Machine-learning estimates, not calculations

* Pd(111)/V$_2$AlC(0001) stack: ML-estimated r2SCAN+rVV10 work per unit area to separate the interface into two free surfaces 5.44 J/m^2
* KI(110)/Li$_2$ZrF$_6$(10$\bar{1}$0) stack: ML-estimated r2SCAN+rVV10 work per unit area to separate the interface into two free surfaces 0.21 J/m^2
* Pt(100)/Sn(100) stack: ML-estimated r2SCAN+rVV10 work per unit area to separate the interface into two free surfaces 3.7 J/m^2
* NiSi(011)/Ba$_3$P$_{14}$(010) stack: ML-estimated r2SCAN+rVV10 (remark: this method failed a lab check: work of separation) work per unit area to separate the interface into two free surfaces 1.04 J/m^2